Machine-learning estimates, not calculations

## Fd-3m Bi2Ru2O7(100) on Im-3m Cs(110)
ML-estimated r²SCAN+rVV10 results
work of separation: 1.76 J/m²

## tetragonal CoF2(100)/cubic GaP(110) stack
ML-estimated r²SCAN+rVV10 results
work of separation: 0.71 J/m²

## trigonal Ag2F(10-10)/cubic Fe3O4(110) stack
ML-estimated r²SCAN+rVV10 results
work of separation: 1.65 J/m²

## P63/mmc BaNiO3(10-10) on F-43m GaN(111)A
ML-estimated r²SCAN+rVV10 results
work of separation: 1.38 J/m²